Machine-learning estimates, not calculations

We ran ML-predicted r2SCAN+rVV10 on a film of tetragonal FeNi (101) on cubic CeO2 (111) (remark: this method failed a lab check: work of separation) and found that its work of separation is 2.19 J/m². When a film of rhombohedral PtTe (0001) on tetragonal Nb21S8 (110) is calculated with ML-predicted r2SCAN+rVV10, the work of separation is 2.35 J/m². When a film of MAX-phase Ti2GaN (10-10) on cubic HfRu (100) is calculated with ML-predicted r2SCAN+rVV10, the work of separation is 2.87 J/m². When a film of orthorhombic SrZrO3 (010) on rhombohedral NaInSe2 (10-14) is calculated with ML-predicted r2SCAN+rVV10, the work of separation is 1.05 J/m². When a film of Pd (001) on TiO2 (101) (rutile structure) is calculated with ML-predicted r2SCAN+rVV10 (remark: this method failed a lab check: a work of adhesion's change between two substrates), the work of separation is 1.31 J/m². When a film of hexagonal TaB2 (10-11) on orthorhombic MoP2 (010) is calculated with ML-predicted r2SCAN+rVV10, the work of separation is 1.59 J/m². We ran ML-predicted r2SCAN+rVV10 on a film of hexagonal WN (10-10) on emplectite BiCuS2 (001) (remark: this method failed a lab check: work of separation) and found that its work of separation is 0.45 J/m². When a film of orthorhombic Cr3C2 (001) on rutile CoF2 (100) is calculated with ML-predicted r2SCAN+rVV10 (remark: this method failed a lab check: work of separation), the work of separation is 1.73 J/m². When a film of orthorhombic Mo2C (101) on trigonal InSiTe3 (0001) is calculated with ML-predicted r2SCAN+rVV10 (remark: this method failed a lab check: work of separation), the work of separation is 1.87 J/m². We ran ML-predicted r2SCAN+rVV10 on a film of α-MoGe2 (100) on tetragonal NbPd3 (001) and found that its work of separation is 3.66 J/m². When a film of cubic KTaO3 (110) on cubic LiBr (100) is calculated with ML-predicted r2SCAN+rVV10, the work of separation is 0.52 J/m². When a film of RuAl (110) on N-terminated Ti3AlN (111) (antiperovskite type) is calculated with ML-predicted r2SCAN+rVV10 (remark: this method has passed no lab check, and failed one on pairs that react), the work of separation is 3.77 J/m². We ran ML-predicted r2SCAN+rVV10 on Fm-3m Ag(111) on P63/mmc SrCuAs(11-20) (remark: this method failed a lab check: work of separation) and found that its work of separation is 1.4 J/m². When a film of monoclinic TiS3 (001) on cubic Na2Se (111) is calculated with ML-predicted r2SCAN+rVV10, the work of separation is 0.29 J/m². We ran ML-predicted r2SCAN+rVV10 on Ba(110) on TiO2(101) (rutile structure) (remark: this method failed a lab check: a work of adhesion's change between two substrates) and found that its work of separation is 1.66 J/m². When a film of orthorhombic PtF4 (010) on cubic Rb2O (110) is calculated with ML-predicted r2SCAN+rVV10, the work of separation is 2.44 J/m². We ran ML-predicted r2SCAN+rVV10 on a film of rhombohedral NiS (10-11) on cubic YSe (100) and found that its work of separation is 1.93 J/m². When a film of orthorhombic GeSe (100) on rhombohedral NaInS2 (10-14) is calculated with ML-predicted r2SCAN+rVV10, the work of separation is 0.34 J/m². When a film of tetragonal NbAs (103) on hexagonal LaBr3 (11-20) is calculated with ML-predicted r2SCAN+rVV10 (remark: this method failed a lab check: work of separation), the work of separation is 0.36 J/m². We ran ML-predicted r2SCAN+rVV10 on a film of cubic ScPtSb (110) on cubic KCl (110) and found that its work of separation is 0.78 J/m². We ran ML-predicted r2SCAN+rVV10 on a film of fcc Pt (111) on wurtzite CuI (10-10) (remark: this method failed a lab check: work of separation) and found that its work of separation is 1.49 J/m². When a film of cubic ZnGa2O4 (110) on CaFe2O4-type SrY2O4 (001) is calculated with ML-predicted r2SCAN+rVV10, the work of separation is 1.27 J/m². When a film of Mg (0001) on NbB (010) (CrB type) is calculated with ML-predicted r2SCAN+rVV10 (remark: this method has passed no lab check, and failed one on pairs that react), the work of separation is 2.61 J/m². We ran ML-predicted r2SCAN+rVV10 on a film of cubic CoSi (111) on hexagonal MgB2 (10-10) and found that its work of separation is 4.32 J/m². When a film of tetragonal Ti5Se4 (110) on rhombohedral CdCN2 (01-12) is calculated with ML-predicted r2SCAN+rVV10 (remark: this method failed a lab check: work of separation), the work of separation is 0.92 J/m². We ran ML-predicted r2SCAN+rVV10 on a film of fluorite-type NiSi2 (111) on C40 NbGe2 (10-10) and found that its work of separation is 2.44 J/m². We ran ML-predicted r2SCAN+rVV10 on a film of hexagonal Pt2Ge (10-10) on hexagonal Pd2Si (10-10) and found that its work of separation is 3.98 J/m². When a film of hexagonal Ho (10-10) on tetragonal ZrSiSe (001) is calculated with ML-predicted r2SCAN+rVV10, the work of separation is 1.75 J/m². When a film of AgMg (110) on Re-terminated ReB2 (0001) (rhenium diboride type) is calculated with ML-predicted r2SCAN+rVV10 (remark: this method has passed no lab check, and failed one on pairs that react), the work of separation is 3.29 J/m². We ran ML-predicted r2SCAN+rVV10 on a film of pyrochlore La2Sn2O7 (100) on rock-salt HoN (100) and found that its work of separation is 1.53 J/m². We ran ML-predicted r2SCAN+rVV10 on Be(0001) on OsB2(110) (ruthenium diboride structure) (remark: this method has passed no lab check, and failed one on pairs that react) and found that its work of separation is 3.9 J/m². When a film of orthorhombic NiSi (001) on orthorhombic Pd7Se4 (010) is calculated with ML-predicted r2SCAN+rVV10, the work of separation is 2.93 J/m².